Machine-learning estimates, not calculations

K₂Te(110) [Fm-3m] covered by PbS(100) [Fm-3m]; estimated r2SCAN+rVV10; W_sep: 0.42 J/m2
PbTi₃O₇(001) [P2₁/m] covered by V(111) [Im-3m]; estimated r2SCAN+rVV10 (remark: this method failed a lab check: work of separation); W_sep: 3.23 J/m2
CrO₂(100) [P4₂/mnm] covered by TaTe₂(20-1) [C2/m]; estimated r2SCAN+rVV10; W_sep: 0.66 J/m2
R-3c NaNO3(10-14) on I4/mmm Ba4Sb2O(001); estimated r2SCAN+rVV10; W_sep: 0.48 J/m2
MnIr(110) [P4/mmm] covered by Ir(100) [Fm-3m]; estimated r2SCAN+rVV10; W_sep: 5.66 J/m2
P213 RhSi(110) on F-43m GaAs(110); estimated r2SCAN+rVV10 (remark: this method failed a lab check: work of separation); W_sep: 1.26 J/m2
InTaO₄(010) [P2/c] covered by Ti₃B₄(001) [Immm]; estimated r2SCAN+rVV10 (remark: this method failed a lab check: work of separation); W_sep: 2.83 J/m2
Li₂ZrF₆(10-10) [P-31m] covered by TiO₂(100) [P4₂/mnm]; estimated r2SCAN+rVV10; W_sep: 0.35 J/m2
B(10-11) [R-3m] covered by Ir(111) [Fm-3m]; estimated r2SCAN+rVV10 (remark: this method failed a lab check: work of separation); W_sep: 4.34 J/m2
PbS(100) [Fm-3m] covered by MgGeP₂(001) [I-42d]; estimated r2SCAN+rVV10; W_sep: 0.79 J/m2
LaCuOSe(101) [P4/nmm] covered by Mg(10-11) [P6₃/mmc]; estimated r2SCAN+rVV10 (remark: this method failed a lab check: work of separation); W_sep: 1.05 J/m2
P4/mmm TiAlN2(001) [rock salt (100)] on P4/nmm BiOBr(001); estimated r2SCAN+rVV10 (remark: this method failed a lab check: work of separation); W_sep: 0.83 J/m2